Neither calculated nor measured, every value below is a machine-learned model's estimate of what the named method would find. Some random noise has been added.

Estimated interstitial trapping energy for the Cu_i defect attached to a complex of one vacancy and three Al on adjoining lattice sites in diamond-cubic germanium (remark: all defects neutral) (ML-predicted HSE06): 2.15 eV.
Entry for a dopant-vacancy complex of composition N3BiV in diamond-cubic Ge (Fd-3m) (remark: all defects neutral): ML-predicted HSE06 cumulative binding energy = 7.5 eV.
ML-predicted r2SCAN | the Zn_i defect at the interface between a-Y<sub>0.8</sub>Al<sub>0.2</sub>O<sub>1.5</sub> and Si(001) (remark: an idealized interface; a learned potential made the glass) | segregation energy (best interface site versus semiconductor bulk, negative values favour pile-up) | about -1.10 eV
For a pair made of Be replacing Zn and a native S interstitial (Be_Zn–S_i) in zinc blende ZnS (F-43m), the binding energy (positive if they attract) (between neutral defects) expected from ML-predicted HSE06 is 0.60 eV.
